ML estimates for real and hypothetical materials (not simulated directly):

Formula  Symmetry  Method  Estimated energy gap [eV]
CaIrO4  #13  ML-hybrid DFT (HSE06)  1.81